Read every value below as a machine-learned estimate of what the stated method would give, not as a calculation or measurement. Some random noise has been added.

Note that the estimated HSE06 pairing energy (positive means attraction) for neutral pair from neutral constituents for the Ga(La)-Cr(Al) associate in rhombohedral AlLaO₃ is about 0.50 eV.
For the palladium–selenium complex (Pd_La–Se_O) in rhombohedral AlLaO3, estimated HSE06 gives the complex binding energy (isolated defects minus complex) for neutral defects as 2.33 eV.
We consider a pair made of iron substituting for boron and tungsten substituting for boron in h-boron nitride, for which the estimated HSE06 binding energy (positive if they attract) (between neutral defects) is about 2.12 eV.
The binding energy (positive if they attract) (between neutral defects) that estimated HSE06 assigns to the (V_In–Mo_i) defect complex in zinc-blende InP (F-43m, No. 216) is 4.2 eV.
[estimated HSE06] The binding energy (positive if they attract) (between neutral defects) for a Br atom occupying an O lattice site paired with a Pd atom occupying a Mg lattice site in magnesia (MgO) (Fm-3m) is 2.76 eV.
The table lists the estimated HSE06 binding energy of the complex (> 0 is attractive) for neutral pair from neutral constituents for germanium replacing titanium complexed with fluorine replacing oxygen in antiferrodistortive SrTiO₃ as about 0.62 eV.
Within estimated HSE06, the binding energy E$_b$ (energy released on pairing) for neutral pair from neutral constituents for a Sb$_{Zn}$-Sc$_{Zn}$ pair in zincblende zinc monosulfide comes to 0.67 eV.
